Estimates only: a machine-learned model predicted what each named method would give, and no value below is a calculation or measurement. Some random noise has been added.

For the Zr interstitial adjacent to Bi occupying one O site in Y2O3, the surrogate HSE06 binding energy (neutral pair relative to its separate neutral parts, positive if bound) is 3.3 eV.
Checked the surrogate HSE06 binding energy (separated minus paired, all defects neutral) for the 1NN complex of an interstitial S atom with P substituting for O in bixbyite In2O3 and got 1.5 eV.
Question: For substitutional Si on the Mo site next to an added Sc atom on top of the layer in monolayer MoTe2 (remark: all defects neutral), what is the defect-defect binding energy in surrogate HSE06? Answer: about 3.34 eV.
Result for a defect pair in monolayer MoSe2 with Ta occupying one Mo site next to an added Na atom on top of the layer, surrogate HSE06 level, association energy (energy released on pairing, with all species neutral): about 2.3 eV.
Turning to a single Ca atom replacing Al and substitutional Bi on the As site on neighbouring sites in zinc-blende AlAs, the surrogate HSE06 binding energy (neutral pair relative to its separate neutral parts, positive if bound) amounts to about 0.36 eV.
When an extra Nb atom between lattice sites in the first coordination shell of the H-on-Sb substitution in zinc-blende GaSb (remark: all defects neutral) is treated with surrogate HSE06, the defect-pair binding energy is 2.2 eV.
For a single C atom replacing Zr and a single Cl interstitial side by side in monoclinic ZrO2, the pair binding energy (energy of the isolated neutral defects minus that of the neutral pair) at the surrogate HSE06 level of theory is about 0.42 eV.
In the surrogate HSE06 description of a vacancy on the O sublattice in the first coordination shell of Be on the La sublattice in rhombohedral LaAlO3 (remark: all defects neutral), the defect-pair binding energy is 3.71 eV.
The surrogate HSE06 prediction for the pair stabilization energy (energy saved by combining two neutral defects into a neutral complex) of tetragonal SrTiO3 with a single H atom replacing O sitting right next to the O vacancy is 1.60 eV.
What does surrogate HSE06 give for the binding energy of interstitial Ru and P substituting for N in adjacent positions in the wurtzite GaN lattice (remark: all defects neutral)? 1.3 eV.
Result for an extra W atom between lattice sites as a nearest neighbour of the Sb_P substitutional defect in InP, surrogate HSE06 level, binding energy (separated minus paired, all defects neutral): 0.1 eV.
For one F atom in place of a host Se atom immediately neighbouring one N atom in an interstitial position in bulk 2H-WSe2, the complex binding energy (sum of the two neutral formation energies minus that of the neutral pair) at the surrogate HSE06 level of theory is 2.6 eV.
With the surrogate HSE06 functional, the pairing energy (isolated neutral defects minus neutral pair, positive if bound) for a pair of adjacent defects in ZrO2 (P21/c) comprising one N atom in place of a host O atom and an interstitial Co atom works out to about 3.3 eV.
The surrogate HSE06 neutral binding energy (referenced to the two isolated neutral defects, positive if pairing is favoured) for ZrSiO4 with a single Ag interstitial sitting right next to one Bi atom in place of a host O atom is 3.5 eV.
For the Pt_Te substitutional defect and the Zr adatom on neighbouring sites in monolayer MoTe2, the binding energy (neutral pair relative to its separate neutral parts, positive if bound) at the surrogate HSE06 level of theory is about 1.2 eV.
[surrogate HSE06] The binding energy (cost of moving the two defects far apart, all species neutral) for F at a site normally held by P immediately neighbouring an extra O atom between lattice sites in InP (F-43m) is 2.9 eV.
Evaluating the pairwise binding energy for interstitial Ag in the first coordination shell of one Ag atom in place of a host Ce atom in CeO2 (Fm-3m) (remark: all defects neutral) with surrogate HSE06 gives 3.84 eV.
